ML estimates for possibly hypothetical materials (not simulated directly):

Compound & Space group & Method & Result \\
\hline
FeSi$_{3}$Sn$_{2}$S$_{4}$O$_{8}$ & P$\bar{1}$ & ML-HSE06 & electronic part of the relative permittivity (ε$_{el}$) 3.96 \\
SrLaMgFeO$_{6}$ & R3 & ML-r²SCAN and r²SCAN+rVV10 & electronic part of the relative permittivity (ε$_{el}$) 6.35 \\
Ba15CaCu8O24 & C2 & ML-r²SCAN+U and HSE06 & electronic part of the relative permittivity (ε$_{el}$) 4.31 \\
Ca$_{2}$SnO$_{4}$ & Cc & ML-HSE06 & electronic part of the relative permittivity (ε$_{el}$) 3.48 \\
Ba$_{2}$Ni$_{2}$O$_{5}$ & I4$_{1}$/amd & ML-r²SCAN and HSE06 & electronic part of the relative permittivity (ε$_{el}$) 4.64 \\
Ba$_{2}$YScS$_{5}$ & Cmc2$_{1}$ & ML-HSE06 & electronic part of the relative permittivity (ε$_{el}$) 5.16 \\
Ga$_{21}$Si$_{2}$As$_{21}$ & P1 & ML-r²SCAN & high-frequency dielectric constant ε$_{∞}$ (r2SCAN) 12.1 \\
Mn$_{3}$ZnGa$_{4}$O$_{12}$ & P2$_{1}$ & ML-r²SCAN & high-frequency dielectric constant ε$_{∞}$ (r2SCAN) 5.20 \\
Li8YAl6GaO16 & P21 & ML-r²SCAN & electronic part of the relative permittivity (ε$_{el}$) 2.80 \\
ordered Hg$_{0.2}$Mg$_{0.8}$Te & R3m & ML-r²SCAN & high-frequency dielectric constant ε$_{∞}$ (r2SCAN) 6.29 \\
Ni3Y2MoO9 & P3m1 & ML-HSE06 & electronic part of the relative permittivity (ε$_{el}$) 4.93 \\
SrCrP$_{2}$O$_{7}$ & I$\bar{4}$2d & ML-HSE06 & electronic part of the relative permittivity (ε$_{el}$) 2.65 \\
Mg$_{2}$Al$_{2}$TeS$_{4}$ & P$\bar{3}$m1 & ML-r²SCAN & high-frequency dielectric constant ε$_{∞}$ (r2SCAN) 5.11 \\
CuNb2O6 & P42/mnm & ML-HSE06 & electronic part of the relative permittivity (ε$_{el}$) 5.47 \\
MgLaCoHfO$_{6}$ & P$\bar{1}$ & ML-r²SCAN+U and HSE06 & electronic part of the relative permittivity (ε$_{el}$) 4.57 \\
KYS2 & R-3m & ML-HSE06 & electronic part of the relative permittivity (ε$_{el}$) 4.32 \\
C$_{8}$H$_{12}$Br$_{2}$O$_{4}$ & P2$_{1}$/c & ML-r²SCAN & electronic part of the relative permittivity (ε$_{el}$) 2.64 \\
Na$_{2}$S$_{4}$O$_{6}$·2H$_{2}$O & C2 & ML-r²SCAN & electronic part of the relative permittivity (ε$_{el}$) 2.53 \\
NbFeSb3Rh3O16 & C2/m & ML-r²SCAN and HSE06 & electronic part of the relative permittivity (ε$_{el}$) 5.60 \\
MgNi$_{4}$O$_{5}$ & Immm & ML-r²SCAN+U and HSE06 & electronic part of the relative permittivity (ε$_{el}$) 4.51 \\
Tl$_{2}$ZnI$_{4}$ & P2$_{1}$ & ML-r²SCAN and r²SCAN+rVV10 & electronic part of the relative permittivity (ε$_{el}$) 4.89 \\
La$_{2}$ZnTi$_{2}$O$_{8}$ & P$\bar{4}$m2 & ML-r²SCAN & electronic part of the relative permittivity (ε$_{el}$) 4.73 \\
CaHfGe$_{2}$O$_{7}$ & Cmcm & ML-HSE06 & electronic part of the relative permittivity (ε$_{el}$) 3.42 \\
ordered MgGe$_{2}$Se$_{0.5}$S$_{2.5}$ & R3m & ML-r²SCAN & electronic part of the relative permittivity (ε$_{el}$) 10.9 \\